Estimates, from a fitted model

For each compound: ML-estimated band gap [electron-volts]; ML-estimated enthalpy of formation ΔH_f [eV per atom]
ScMn2AsO6, 3.27 -2.41
NaIn0.94Fe0.06O2, 3.18 -1.90
FBr, 2.71 -0.58
FeGa2.66Al0.34, 0.40 -0.22
ZnO0.72S0.28, 2.85 -1.56
Cs2OsBr5.7Cl0.3, 1.42 -1.20
Sr6Ir2N6O, 0.36 -1.01
CeOAsSe1.8S0.2, 1.00 -1.75
Al4AgBiSe8 (C2), 1.72 -0.80
In0.5P0.5Ga0.4As0.6, 1.23 -0.36
Zr0.6Ti0.4NiSn, 0.43 -0.69
HfF3 (hafnium trifluoride), 2.72 -3.57
Ag2LaP2S7, 2.61 -0.78
Li0.95Na0.05InP2O7, 5.40 -2.46
Cs2Se, 3.26 -1.32
K7NbP4, 1.58 -0.61
CuSb0.05As0.95O5.5H4, 3.43 -1.13
AsZn2BiS6, 1.77 -0.47
Sr2NiI2O2 (I4/mmm), 2.37 -2.09
LuAgS2, 2.56 -1.49
ZnGe4P4, 1.36 -0.16
Pb0.52Sn0.48Se (Fm-3m), 0.08 -0.47
H2PbC2S2O2I2, 2.59 -0.53
BaYCuSe3, 2.01 -1.80
Si0.95Au0.05, 0.66 -0.01
CsB15, 1.23 -0.10
Bi4Sr7Se13 (C2/m), 0.98 -1.41
ZnTe0.19S0.81, 2.89 -0.94
Ba2MgSe3, 3.11 -2.05
K2FeS8, 1.69 -0.65
Ba0.1Sr1.9ZnWO6, 3.65 -2.72
Ta0.5Hf0.5N1.16O0.84, 1.97 -2.12